Estimated by a model fitted to DFT

At the ML-HSE06 level, substitutional As on the Hf site directly beside substitutional C on the O site in monoclinic HfO2 [P21/c] shows a binding energy with pair and constituents neutral of 3.18 eV.
At the estimated HSE06 hybrid DFT level, the vanadium–vacancy pair moving on the C sublattice in 4H-SiC (singly positive) shows a migration barrier of 5.35 eV.